# ML estimates for known or invented materials (not calculations)

With ML-r2SCAN+rVV10, we obtain for La4BeSb2S (P2/m, no. 10) a Drude plasma frequency of 2.3 eV.
Calculations on SrPd3S4 (Pm-3n, no. 223) with ML-r²SCAN (remark: without LO-TO splitting) yield a highest optical phonon frequency at Γ of 349 cm⁻¹.
With ML-r2SCAN+rVV10, we obtain for the cubic CaTe(100)/cubic K2O(111) interface, coincidence cell 2 (remark: this method failed a lab check) a W_sep of 0.2 J/m2.
With ML-HSE06, we obtain for AlAgSb2Se3S2 (P2/c, no. 13) an estimated band gap of 1.4 eV.
With ML-HSE06 + SOC, we obtain for the Ge0.46875Si0.53125/In0.25Al0.625Ga0.125As interface, coherently strained to (110)-oriented Si0.25Ge0.75 (remark: this method failed a lab check) a ΔEv (Si0.53125Ge0.46875 relative to In0.25Al0.625Ga0.125As) of 0.3 eV.
Calculations on Ba2HfSe4 (P21/m) with ML-r²SCAN yield a total (electronic + ionic) dielectric constant of 12.
Calculations on C6H6AuN5 (P4/mmm, no. 123) with ML-r2SCAN+rVV10 (remark: without LO-TO splitting) yield a highest optical phonon frequency at Γ of 3426 cm⁻¹.
Calculations on amorphous Si0.74Hf0.15P0.11O2.06 with ML-r2SCAN+rVV10 (remark: a learned potential made the glass) yield a mass density of 3.1 g cm⁻³.
With ML-r2SCAN+rVV10, we obtain for BaAl2Te2S2 (Cccm, no. 66) an electron effective mass of 0.5 m_0.
With ML-r²SCAN, we obtain for the (5 3 0) surface of BeZn4O5 (Cmc21, no. 36) an E_surf of 1.2 J/m2.
Calculations on the face-centered cubic Pt(111)/tetragonal TaRu(101) interface with ML-r2SCAN+rVV10 (remark: this method failed a lab check) yield a W_sep of 5.4 J/m2.
Calculations on Re(0001) in contact with NaCl(110) (rock salt type) with ML-r2SCAN+rVV10 with HSE06 band edges yield a Schottky barrier height for electrons of 2.5 eV.